Please note that all values here are machine-learned estimates of the indicated method's results, not actual calculations or measurements. Some random noise has been added.

The ML-estimated r2SCAN number for the work of separation after relaxation of Ta-ended ε-TaN-type TaN(0001) covered first with an amount of F equivalent to 1.07 ML and then with Ag(001) (remark: not checked against measurements) is about 0.06 J/m².
For the interface segregation energy (referenced to the dopant inside the semiconductor, negative if the best interface site attracts it) of Al on the Ge sublattice at an interface site in the Ti2N/Ge(111) stack (remark: an idealized interface), ML-estimated r2SCAN yields -0.8 eV.
Density functional theory with ML-estimated HSE06 puts the defect binding energy (pair and separate parts all uncharged, positive means bound) for a defect pair in β-Si3N4 with O substituting for N next to one Ge atom in place of a host Si atom at about 1.1 eV.
We report the ML-estimated r2SCAN+rVV10 interfacial work of separation (both surfaces relaxed, impurity retained by the one that binds it more strongly) for In(101) on FeB-type TiSi(001) with H at 0.67 monolayer coverage trapped beneath the film (remark: this method has passed no lab check, and failed one on pairs that react) as 1.22 J/m2.
For silicon containing an interstitial Sc atom attached to a single C2V defect, ML-estimated HSE06 gives the interstitial binding energy (relative to the existing neutral cluster and a distant neutral interstitial, positive if bound) as 5.52 eV.
The entry for interstitial F as a nearest neighbour of an interstitial Fe atom in InGaZnO4 (P2/m) records the ML-estimated HSE06 defect binding energy (pair and separate parts all uncharged, positive means bound) as about 2.9 eV.
The predicted defect-defect binding energy for a defect pair in monolayer MoS2 with Ni occupying one Mo site next to the As-on-S substitution (remark: all defects neutral), using ML-estimated HSE06, is 1.3 eV.
Using ML-estimated r2SCAN, we find that the segregation energy per atom (most stable interface position minus a position inside the semiconductor) for the alpha-FeSi2 (tetragonal)/Si(001) interface with the Ta interstitial (remark: an idealized interface) is about -1.9 eV.
We report the ML-estimated HSE06 neutral binding energy (referenced to the two isolated neutral defects, positive if pairing is favoured) for a defect pair in germanium with interstitial S next to an interstitial S atom as 0.99 eV.
The ML-estimated r2SCAN functional places the segregation energy for interstitial Hf at the plane of contact between amorphous Sc0.9Hf0.1O1.55 and Si(001) (remark: an idealized interface; a learned potential made the glass) at about -1.67 eV.
The ML-estimated HSE06 value of the defect-defect binding energy for Be on the Si sublattice directly beside the B_i defect in Si (Fd-3m) (remark: all defects neutral) is 3.3 eV.
This section concerns the Si-on-Ge substitution as a nearest neighbour of C at a site normally held by Ge in GeO2 (P3121), whose complex binding energy (sum of the two neutral formation energies minus that of the neutral pair) in ML-estimated HSE06 is 0.8 eV.
As for the nearest-neighbour pair of the Re_Ge substitutional defect and the Cu_i defect in SiGe, ordered as zinc blende (the real alloy is random), the defect binding energy (pair and separate parts all uncharged, positive means bound) with ML-estimated HSE06 comes out at about 1.69 eV.
We consider Sc at an interstitial site immediately neighbouring the Co_i defect in SiGe, ordered as zinc blende (the real alloy is random) (remark: all defects neutral), for which the ML-estimated HSE06 pairwise binding energy is 1.93 eV.
